formula  symmetry  system  theory  remark  result
K2Ca2Si3O9  Pc, #7  -  ML-r2SCAN+rVV10  -  shear modulus 33.5 GPa
amorphous Zn65Al19B9Ta7 oxynitride with 55% N  -  -  ML-r2SCAN+rVV10  a learned potential made the glass  formation energy -1.31 eV/atom
La2Pt15Ag2  R-3m, #166  -  ML-DFT (r2SCAN)  -  shear modulus 62 GPa
Mg4Ta6N12O  I-43m, #217  N vacancy defect (Vac_N)  ML-r2SCAN with HSE06 band edges  further charges may be stable  transition level above valence band (0/-1) 2.68 eV
HfSn2Co9(11-26)  R-3m, #166  -  ML-DFT (r2SCAN)  -  work function 4.34 eV
GaSb/InxAl1−xAs (x = 0.8125) interface, (001) orientation, at the in-plane lattice constant of InAs  -  -  ML-HSE06 + SOC  this method failed a lab check  electron barrier from the first layer into the second -0.68 eV
Au with Ti in solid solution (650 K)  -  -  ML-DFT (r2SCAN)  -  free energy of segregation to grain boundaries -0.13 eV
Rh3Ge(10-10)  P63/mmc, #194  -  ML-RPBE  -  adsorption energy of N by RPBE 0.34 eV